# Approximate values from a learned model (not first-principles results)

crystal & space group & case & method & remark & result \\
\hline
monoclinic Ni₁₂CuZnLa₄Ge₂ & #12 & - & ML-r2SCAN meta-GGA & - & predicted band gap 0.00 eV \\
monoclinic IrGeP & #5 & (111) surface & ML-r2SCAN meta-GGA & - & work function Φ 4.83 eV \\
triclinic barium hexafluoroantimonate & #2 & oxygen-on-fluorine substitution & ML-r²SCAN+rVV10 with HSE06 band edges & further charges may be stable & transition level ε(0/-) measured from the VBM 4.27 eV \\
monoclinic Pd₈Mn & #12 & - & ML-r2SCAN meta-GGA & - & rigidity modulus 56 GPa \\